Predictions of a model fitted to DFT for materials that may not exist (not first-principles results):

We ran ML-DFT-r2SCAN on HoAlCu2Au2 (space group Imma) and found that its unscreened plasma frequency is 4.99 eV.